Machine-learning estimates, not calculations

At the ML-estimated r²SCAN level, Coᵢ diffusion in θ-aluminum oxide (No. 12) (2+ charge state) shows a migration barrier of 0.47 eV.